Output of a DFT surrogate for known or invented materials (not first-principles results)

Li8Sb2Te in P4/nmm
functional: ML-r2SCAN
m_e*: 0.39 m0

SnZnLiNaSe4 in P2_1
functional: ML-HSE06
estimated bandgap energy: 2.47 eV

KCdCO3F in P-6c2
functional: ML-r2SCAN
modulus of rigidity: 19.8 GPa

Ac5Te10Pt2Au3 in R-3, neutral Au vacancy, Au-rich
functional: ML-r2SCAN
formation enthalpy: 0.57 eV

Nb3Ra3Cs3S8O4 in P2_1/m
functional: ML-r2SCAN+rVV10
heat of formation: -2.14 eV atom⁻¹

ordered Ba0.75Ca0.25F2 in Fm-3m, (331) face
functional: ML-r2SCAN
surface formation energy: 0.45 J/m²

CaHfO3 (calcium hafnium oxide) in Pnma, (010) face
functional: ML-r2SCAN
r2SCAN-calculated adsorption energy E_ads for CO: -0.77 eV

MnFe3AuN4 (manganese iron gold nitride) in R3m, (01-18) face
functional: ML-RPBE
E_ad of Cl using RPBE: -0.82 eV